## SrAcCuO4 [Cmcm]
ML-r2SCAN meta-GGA results
ε∞: 8

## tetragonal TiNi₄P₃O₁₄ [P4/nnc]
ML-r2SCAN meta-GGA results
ε∞ (r2SCAN): 4.8

## RbSr2H6Cl5 [I-42d]
ML-r2SCAN meta-GGA results
ε∞: 2.6

## orthorhombic Cd₂ZnTe₃ [Imm2]
ML-r2SCAN meta-GGA results
ε∞ (r2SCAN): 7.6

## monoclinic BaSr₁₀ZnO₁₂ [C2/m]
ML-r2SCAN meta-GGA results
ε∞: 3.6

## SmPtF7 [P21/c]
ML-r2SCAN meta-GGA results
ε∞: 2.6

## hexagonal YPtO₃F [P-62c]
ML-r2SCAN meta-GGA results
ε∞ (r2SCAN): 5.1

## rhombohedral NaLaS₂ [R-3m]
ML-HSE06 hybrid DFT results
ε∞: 4.6

## tetragonal Pb₂ZnSi₂O₇ [P4₂/mnm]
ML-r2SCAN meta-GGA results
ε∞: 3.8

## tetragonal Cs₃NiO₂ [P4₂/mnm]
ML-HSE06 hybrid DFT results
ε∞: 3.5

## orthorhombic CuFeGaO₄ [Imma]
ML-HSE06 hybrid DFT results
ε∞: 4.7

## La(CO3)F [Pmc21]
ML-HSE06 hybrid DFT results
ε∞: 3.0